Estimates from a network trained on simulations for real and hypothetical materials (not first-principles results)

We ran ML-r2SCAN+U on Ti$_3$MnTl$_2$Cu$_2$O$_{13}$ (No. 11) and found that its density of states effective mass for electrons is 2.35 mₑ. When Ba$_3$Ta$_8$Co$_3$Sn$_2$Sb$_{12}$ (No. 115) is calculated with ML-r2SCAN, the R(650 nm) is 46.5 %. When SiNiZn$_4$ (No. 216) is calculated with ML-r2SCAN, the interband part of Im ε(ω) at a photon energy of 2 eV is 34.9. We ran ML-r2SCAN on Ba$_3$TlO$_5$ (No. 71) and found that its electronic DOS g(E$_F$) is 0.258 per eV per atom.